Predictions of a model fitted to DFT for possibly hypothetical materials (not calculations)

Compound & Symmetry & Case & Method & Remark & Result \\
\hline
ordered KSc$_3$Al$_{1.5}$In$_{1.5}$Pt$_2$ & P4mm, no. 99 & - & ML-r2SCAN meta-GGA & - & predicted electronic band gap 0.00 eV \\
Na2Cu2USe4 & C2/m & - & ML-r2SCAN meta-GGA & - & hole eff. mass 1.41 m_0 \\
MgNi$_2$Zr & P6$_3$/mmc, no. 194 & (11$\bar{2}$2)-oriented surface & ML-r2SCAN meta-GGA & - & work function φ 3.76 eV \\
Br$_5$Ga$_2$Sc & Pmmm, no. 47 & - & an ML model of an optimally tuned hybrid with spin-orbit coupling & - & predicted electronic band gap 3.43 eV \\
molybdenum(110) in contact with indium oxide (11$\bar{2}$0) (corundum structure) & - & - & ML-r2SCAN+rVV10 & this method failed a lab check & ideal work of separation 3.19 J/m^2 \\
non-crystalline Ag$_5$Sb$_{31}$Te$_{64}$ & - & - & ML-r2SCAN+rVV10 & a learned potential made the glass & E$_{form}$ 0.03 eV/atom \\
non-crystalline As$_{49}$Ge$_6$Sb$_{33}$Si$_{12}$ & - & - & ML-HSE06 hybrid DFT & a learned potential made the glass & predicted electronic gap not counting tail states 1.48 eV \\
P63/mmc GaS(0001) on Cmc21 WP2(010) & - & - & ML-r2SCAN+rVV10 & this method failed a lab check & ideal work of separation 0.26 J/m^2 \\
crystalline Ni3TaC4 on amorphous HfO2 with 4.5 O/nm² between them & - & - & ML-r2SCAN meta-GGA & a learned potential made the glass; this method failed a lab check & metal gate effective work function 4.32 eV \\
YNi2Al3 & Cmcm & (131) surface & ML-RPBE & - & OH adsorption energy (RPBE) -1.48 eV \\
Ga2O3 & Pbcn & F on O's site, in the growth that favours it most & ML-r2SCAN with HSE06 band edges & further charges may be stable & formation energy for E$_F$ in the middle of the band gap -0.90 eV \\
B$_3$ClH$_4$O$_8$Sr$_2$ & P2$_1$/c, no. 14 & - & ML-r2SCAN meta-GGA & - & m$_e$* 0.52 m_0 \\